Estimates, from a fitted model

# ML-estimated room-temperature thermal conductivity [W m⁻¹ K⁻¹]; ML-estimated indentation hardness [GPa]
Na2Se3: 1.0 0.97
Ca3GaSb3: 1.5 2.79
Cu3NbS3.66Se0.34 (P-43m): 3.2 3.47
Ca1.008Mg0.984Mn0.0029Cr0.0002Fe0.005C2O6: 5.7 3.72
B3Sb5O12: 2.6 4.01
Tb2ZnPtO6: 2.5 9.9
Hf0.69Ti0.31CoSb (F-43m): 9 8.0
Sr3ZnGe2O8: 2.0 5.6
Ca5Al2P6: 2.4 4.78
Ce3HfSb3: 1.2 3.52
Cd0.7Zn0.3Te (F-43m): 2.8 0.81
CsHgSbO3: 0.77 1.98
CdSnSb2: 3.4 2.15
Li2CaO2: 12 3.63
SrPdBi: 14 2.29
KErTi2O6: 2.4 8.7
Al3CdGa3SnAs8: 3.7 5.5
Ca2MgGe2S7: 1.3 2.75
Li4VSbO6: 2.2 6.0
NaGaSe2: 1.6 1.31
Cs2Ni3S4 (Fmmm): 1.8 1.99
SeTeGa: 1.3 1.63
MnPO3: 3.7 5.0
NaYBrCl3: 1.1 0.75
AlPbS3: 0.9 1.79
AgS2 (Pa-3): 11 1.43
Ga2GeO5: 6.3 8.6
Cr3P3Rb2: 4.0 3.44
CaFPbCoSe3: 0.9 1.92
Sr4ErB3O10 (Cm): 1.6 5.8
CsBiBrF3O3: 0.54 1.23
SnFeS2: 2.2 1.68